crystal, theory, remark, static relative permittivity
amorphous Zr41Hf37Co22 oxide, ML-r2SCAN, a learned potential made the glass, 20
amorphous Zr88N8H4 at 2.212 g/cm³, ML-r2SCAN, a learned potential made the glass, 17
amorphous Zn0.57Sn0.14In0.15Y0.14O1.28, ML-r2SCAN, a learned potential made the glass, 15
"amorphous silicon-carbon-nitrogen-hydrogen (17 at.% Si, 30 at.% C, 14 at.% N and 39 at.% H, mass density 2.296 g cm⁻³)", ML-r2SCAN, a learned potential made the glass, 6.4
amorphous S62Na26Al12 oxide, ML-r2SCAN, a learned potential made the glass, 5.6
amorphous Ge0.55Zn0.36Nb0.09O1.69, ML-r2SCAN, a learned potential made the glass, 10
amorphous La0.73Te0.15Nb0.06Ti0.06O1.66, ML-r2SCAN, a learned potential made the glass, 23
amorphous Ti0.66P0.18Te0.16O2.09, ML-r2SCAN, a learned potential made the glass, 20
"amorphous Si-C (19 at.% C, balance Si, mass density 2.454 g cm⁻³)", ML-r2SCAN, a learned potential made the glass, 18
amorphous Si40P36Ca24 oxide, ML-r2SCAN, a learned potential made the glass, 5.8
amorphous hafnium zirconium silicon oxynitride (Hf0.55Zr0.25Si0.2O1.581N0.279), ML-r2SCAN, a learned potential made the glass, 18
amorphous Al0.56In0.44Ox, ML-r2SCAN, a learned potential made the glass, 12
amorphous Ge3Se97, ML-r2SCAN, a learned potential made the glass, 8
melt-quenched amorphous Sr0.46Al0.29Si0.25O1.395, ML-r2SCAN, a learned potential made the glass, 10
amorphous AlBOx (Al:B = 97:3), ML-r2SCAN, a learned potential made the glass, 8
amorphous Sb29Ge20Te51, ML-r2SCAN, a learned potential made the glass, 42